Surrogate-model predictions

ML-predicted DFT-HSE06 run on ordered Hf0.5Zr0.5O2 (Pc, #7), Na(Hf)–C(O), ordered alloy structure finished: pairing energy for (C(O)–Na(Hf))⁻ from C(O)²⁺ + Na(Hf)³⁻ (positive means attraction) = 1.92 eV
ML-estimated DFT-HSE06 run on 4H-SiC (P63mc), C on Si's site next to Sc on C's site finished: pairing energy for Fermi level in the middle of the gap (positive means attraction) = 2.37 eV